Estimates for ideal, clean interfaces

Within ML-predicted r2SCAN+rVV10, Fm-3m Ca(110) on Fm-3m Rb2PtCl6(110) (remark: this method failed a lab check: work of separation) is found to have an ideal work of separation of 3.31 J/m^2.

a Pd2B(010) (Pnnm)/TiO2(101) (P42/mnm) stack was studied in ML-predicted r2SCAN+rVV10 (remark: this method failed a lab check: work of separation), where its ideal work of separation equals 1.23 J/m^2.

a Li2AgSb(110) (F-43m)/TbAsO4(100) (I41/amd) stack was studied in ML-predicted r2SCAN+rVV10, where its ideal work of separation equals 1.06 J/m^2.

Within ML-predicted r2SCAN+rVV10, a MnAl(001) (P4/mmm)/Cu2CdSnTe4(101) (I-42m) stack (remark: this method failed a lab check: work of separation) is found to have an ideal work of separation of 1.97 J/m^2.

a ZrAl3(001) (I4/mmm)/PbTiO3(100) (P4mm) stack was studied in ML-predicted r2SCAN+rVV10 (remark: this method failed a lab check: work of separation), where its ideal work of separation equals 2.23 J/m^2.

Within ML-predicted r2SCAN+rVV10, a Ba2Nb5O9(001) (P4/mmm)/BeTe(100) (F-43m) stack (remark: this method failed a lab check: work of separation) is found to have an ideal work of separation of 1.87 J/m^2.

Within ML-predicted r2SCAN+rVV10, a Tc(0001) (P63/mmc)/HfO2(101) (P42/nmc) stack (remark: this method failed a lab check: work of separation) is found to have an ideal work of separation of 1.85 J/m^2.

a Cu(111) (Fm-3m)/Ge(111) (Fd-3m) stack was studied in ML-predicted r2SCAN+rVV10 (remark: this method failed a lab check: work of separation), where its ideal work of separation equals 2.46 J/m^2.